Surrogate-model predictions

estimated HSE06 run on alpha-Al2O3 (No. 167), In–In complex (In_Al–In_Al) finished: binding energy of the complex ((In_Al-In_Al)⁰ from In_Al⁰ + In_Al⁰, energy cost of separating the pair) = 0.02 eV
ML-HSE06 run on cubic BN, Ni–Mg complex (Ni_B–Mg_B) finished: binding energy of the complex ((Mg_B-Ni_B)⁰ from Mg_B⁰ + Ni_B⁰, energy cost of separating the pair) = 1.25 eV